Calculated results with some random noise added

With approximate HSE06 hybrid DFT, we obtain for C hopping between interstitial positions in rhombohedral lithium metatantalate in R3c (q=+4) (remark: In r2SCAN a form with the displaced host atom further from the guest, or the host further rearranged, lies up to 0.2 eV below the lowest compact form) a ΔEm for 3D migration of 1.37 eV.
Calculations on S migration by the vacancy mechanism in SiC in F-43m (3C, on Si's site, paired with a vacancy of Si, charge +1, unpaired electrons: 1) with approximate r2SCAN meta-GGA yield a ΔEm for 3D migration of 6.03 eV.
With approximate r2SCAN meta-GGA, we obtain for H hopping between interstitial positions in corundum aluminum(III) oxide in R-3c (q=+1) a ΔEm for 3D migration of 0.55 eV.
Calculations on Mn hopping between interstitial positions in orthorhombic disilicon dinitride oxide in Cmc2_1 (q=0, unpaired electrons: 3) with approximate r2SCAN meta-GGA (remark: In HSE06 the form with 5 unpaired electrons is 0.12 eV lower, and its own barrier is 0.47 eV) yield a migration energy along [0 0 1] of 0.56 eV.
With approximate HSE06 hybrid DFT, we obtain for H hopping between interstitial positions in zinc blende ZnTe in F-43m (q=+1) a ΔEm for 3D migration of 0.97 eV.
Calculations on N hopping between interstitial positions in α-quartz germanium(IV) oxide in P3_121 (q=-1) with approximate r2SCAN meta-GGA yield a ΔEm for 3D migration of 1.48 eV.